Estimated by a model fitted to DFT

At the estimated r²SCAN+rVV10 level, Fd-3m PrPt2(110) on Fd-3m MgSc2S4(110) (remark: this method failed a lab check: work of separation) shows a separation work of 1.9 J m⁻².
At the estimated r²SCAN+rVV10 level, face-centered cubic Ni(110) on a tetragonal SrMoO₄(001) substrate (remark: this method failed a lab check: work of separation) shows a separation work of 1.2 J m⁻².
At the estimated r²SCAN+rVV10 level, P4/mmm FePt(001) on I-42d CuInS2(110) (remark: this method failed a lab check: work of separation) shows a separation work of 2.3 J m⁻².
According to estimated r²SCAN+rVV10, tetragonal FePt(101) on a tetragonal BaO₂(001) substrate (remark: this method failed a lab check: work of separation) has a separation work of 0.6 J m⁻².
According to estimated r²SCAN+rVV10, tetragonal TaO₂(100) on a cubic LaCd(110) substrate has a separation work of 1.4 J m⁻².
According to estimated r²SCAN+rVV10, Pm-3m ZrIr3(111) on Fm-3m Pt(100) has a separation work of 4.9 J m⁻².
At the estimated r²SCAN+rVV10 level, InSe(0001) (P6₃/mmc) on a hexagonal GaN(101̄0) substrate shows a separation work of 0.4 J m⁻².
At the estimated r²SCAN+rVV10 level, hexagonal Pt₂Si₃(0001) on a cubic ZrRu(100) substrate shows a separation work of 4.9 J m⁻².
At the estimated r²SCAN+rVV10 level, P63/mmc Ta4AlC3(0001) on I4/mcm Pt3Ge(101) shows a separation work of 5 J m⁻².
At the estimated r²SCAN+rVV10 level, Ca(001) on TiAl-ended Ti3AlN(111) (antiperovskite structure) (remark: this method has passed no lab check, and failed one on pairs that react) shows an ideal work of separation (W_sep) of 1.9 J m⁻².
At the estimated r²SCAN+rVV10 level, rhombohedral Sb(0001) on a monoclinic AlNbO₄(110) substrate (remark: this method failed a lab check: work of separation) shows a separation work of 0.4 J m⁻².
At the estimated r²SCAN+rVV10 level, orthorhombic HfSi(001) on a trigonal La₂O₃(011̄1) substrate (remark: this method failed a lab check: work of separation) shows a separation work of 1.8 J m⁻².
At the estimated r²SCAN+rVV10 level, an Al(111)/scheelite-structured CaMoO₄(001) stack (remark: this method failed a lab check: a work of adhesion's change between two substrates) shows an ideal work of separation (W_sep) of 0.8 J m⁻².
At the estimated r²SCAN+rVV10 level, Pnma Ir3Si4(100) on Pnma IrGe(011) shows a separation work of 3.8 J m⁻².
At the estimated r²SCAN+rVV10 level, monoclinic TiO(201) on a cubic LaMg(110) substrate shows a separation work of 2 J m⁻².
At the estimated r²SCAN+rVV10 level, trigonal Ti₂O(101̄0) on a tetragonal RbAgO(101) substrate (remark: this method failed a lab check: work of separation) shows a separation work of 2.6 J m⁻².